These calculated values have been blurred a little, so none is exact.

Density functional theory with approximate hybrid DFT (HSE06) puts the E_rel (N site, GaN interior, main interface site = 0) for substitutional S on the N site at the Al0.25Ga0.75N/GaN(0001) interface (2.85×10¹⁴ atoms/cm²) at about 0.1 eV.
For a defect pair of a H interstitial defect and O replacing Se in 2H-tungsten(IV) selenide, approximate DFT (r2SCAN) gives the (0/-) thermodynamic transition level above the valence band edge as about 1.1 eV.
The table lists the approximate r²SCAN+rVV10 with HSE06 band edges band offset VBM(PbBi2Te4) − VBM(GaS) for GaS on PbBi2Te4 (remark: this method failed a lab check: barrier for holes) as about 1.52 eV.
The segregation energy with respect to a bulk site that approximate r²SCAN (VASP, relaxed, force limit: 0.01) assigns to the P-doped a-Ti0.62(Si,Ge)0.38/Si0.5Ge0.5 interface (sample 1, dopant on Si site 3 in layer 1, coordination 2 Ti + 1 Ge + 2 Si) is -1.2 eV.
With approximate r²SCAN+rVV10 with HSE06 band edges, the band offset VBM(BAs) − VBM(HfSe2) for trigonal HfSe2(0001) with a cubic BAs(110) overlayer is 0.34 eV.
Estimated metastable (-/2-) thermodynamic transition level above the valence band edge for a vacancy of Ga next to a vacancy of Sb in zinc-blende GaSb (F-43m) (approximate DFT (r2SCAN)): about -0.06 eV.
Entry for a defect pair of La replacing Al and C replacing O in α-aluminum(III) oxide (remark: C_O–La_Al(+4) may not be converged; the host may rearrange around C_O–La_Al(+4)): approximate hybrid DFT (HSE06) metastable (4+/3+) thermodynamic transition level above the valence band edge = about 1.90 eV.
This section concerns a defect pair of the N vacancy and Ti replacing Si in beta-trisilicon tetranitride, whose pairing energy (neutral defects, energy released on pairing) in approximate hybrid DFT (HSE06) is 2.32 eV.
For a system consisting of an oxygen–germanium divacancy in tetragonal germanium(IV) oxide (remark: v_Ge–v_O(-4) may not be converged; v_Ge–v_O can rearrange into a lower defect; at or just beyond a band edge in HSE06), the approximate DFT (r2SCAN) (2-/4-) thermodynamic transition level above the valence band edge is 2.60 eV.
The approximate HSE06+SOC segregation energy with respect to a bulk site for Al substituting for Si in plane 3 (site 1, 4 Si neighbors) at the a-Ti0.50Si0.50/Si interface, sample 2 is -1.36 eV.
In the case of the InP1−xSbx (x = 0.375)/InP1−xSbx (x = 0.5) heterojunction, strained to GaSb (001), the band offset CBM(InP0.5Sb0.5) − CBM(InP0.625Sb0.375) from approximate HSE06+SOC is about 0.52 eV.
The W_sep for Cd(0001) on Ni2B(112), according to approximate r²SCAN+rVV10, is about 2.9 J m-2.
In the case of Al with Li in solid solution (800 K), the GB segregation energy at the energetically preferred site from approximate DFT (r2SCAN) is -0.10 eV.
Applied to a defect pair of W replacing Hf and Mg replacing Hf in monoclinic hafnium(IV) oxide, approximate hybrid DFT (HSE06) gives the pairing energy (neutral defects, energy released on pairing) as about 4.97 eV.
